Machine-learning estimates, not calculations

- film of ZrTe(10$\bar{1}$1) on MoO$_{3}$(100): estimated r²SCAN+rVV10 (remark: this method failed a lab check: work of separation) separation work 2.67 J/m2